Surrogate-model predictions

According to ML-predicted HSE06, the N-Ga pair (N_C–Ga_C) in cubic diamond (carbon) has a binding energy Eb for neutral pair from neutral constituents (energy cost of separating the pair) of 5.57 eV.
At the ML-predicted HSE06 level, Se on O's site next to a vacancy of O in ceria (CeO2) in Fm-3m shows a binding energy Eb for (Se_O–V_O)^4+ formed from Se_O^2+ + V_O^2+ (energy cost of separating the pair) of 0.39 eV.
According to ML-predicted HSE06, the F-Re pair (F_i–Re_Mg) in magnesium oxide (MgO) has a binding energy Eb for neutral pair from neutral constituents (energy cost of separating the pair) of 4.38 eV.
According to surrogate HSE06, the vacancy-Nb pair (V_O–Nb_Al) in θ-alumina in #12 has a binding energy Eb for (Nb_Al–V_O)^- formed from Nb_Al^- + V_O^0 (energy cost of separating the pair) of 1.41 eV.